Within ML-DFT-HSE06, LaAg2AlTe4 (P-1) is found to have a high-frequency dielectric constant of 8.7.
Within ML-DFT-r2SCAN, Ca2SSi2O7 (C2/c) is found to have a high-frequency dielectric constant ε_∞ (r2SCAN) of 2.77.
orthorhombic GaSi2Sb8Se17 (Amm2, #38) was studied in ML-DFT-r2SCAN, where its high-frequency dielectric constant ε_∞ (r2SCAN) equals 10.6.
Within ML-DFT-HSE06, monoclinic Sn(SeO3)2 (P2_1/c, #14) is found to have a high-frequency dielectric constant of 3.22.
Within ML-DFT-HSE06, orthorhombic SrMoO4 (Pnma, #62) is found to have a high-frequency dielectric constant of 3.14.
Within ML-DFT-HSE06, triclinic Ti5TeO13 (P-1, #2) is found to have a high-frequency dielectric constant of 5.31.
monoclinic Na3YCl6 (P2_1/c, #14) was studied in ML-DFT-HSE06, where its high-frequency dielectric constant equals 2.64.
CaZrTi2O7 (C2/c) was studied in ML-DFT-HSE06, where its high-frequency dielectric constant equals 4.05.
Within ML-DFT-r2SCAN, tetragonal Ca5Cr3Cu2PbO17 (I4_1/a, #88) is found to have a high-frequency dielectric constant of 5.34.
Within ML-DFT-r2SCAN, P4Te6 (P21/m) is found to have a high-frequency dielectric constant ε_∞ (r2SCAN) of 27.7.
Within ML-DFT-HSE06, rhombohedral NiHfO3 (R3c, #161) is found to have a high-frequency dielectric constant of 4.37.
Within ML-r²SCAN+U and HSE06, monoclinic Y2MgCrO6 (C2/m, #12) is found to have a high-frequency dielectric constant of 4.53.
Ca2NF (Fd-3m) was studied in ML-DFT-HSE06, where its high-frequency dielectric constant equals 3.81.
monoclinic Cd4B2Sb4PbO18 (C2/c, #15) was studied in ML-DFT-r2SCAN, where its high-frequency dielectric constant equals 4.19.
AgSr2F5 (Cmcm) was studied in ML-DFT-r2SCAN, where its high-frequency dielectric constant equals 2.23.
Within ML-HSEsol, monoclinic BaSiTe9As8 (P2_1, #4) is found to have a high-frequency dielectric constant of 10.5.
trigonal BaRhV2O8 (P-3, #147) was studied in ML-DFT-r2SCAN, where its high-frequency dielectric constant ε_∞ (r2SCAN) equals 5.63.
La2HgO4 (C2/m) was studied in ML-r²SCANh, where its high-frequency dielectric constant equals 4.07.
orthorhombic HfO(SeO3) (Cmc2_1, #36) was studied in ML-DFT-r2SCAN, where its high-frequency dielectric constant equals 3.68.
monoclinic Cu2P2O7 (C2/c, #15) was studied in ML-DFT-HSE06, where its high-frequency dielectric constant equals 3.02.
Within ML-DFT-r2SCAN, orthorhombic SrTiO3 (Pmmn, #59) is found to have a high-frequency dielectric constant of 5.30.
Within ML-r²SCAN and r²SCAN+rVV10, monoclinic KOH (P2_1/m, #11) is found to have a high-frequency dielectric constant of 2.29.
orthorhombic Ca15Al2Ni3O21 (P2_12_12, #18) was studied in ML-DFT-HSE06, where its high-frequency dielectric constant equals 3.44.
Within ML-DFT-HSE06, rhombohedral Fe3As4O6F6 (R3m, #160) is found to have a high-frequency dielectric constant of 2.82.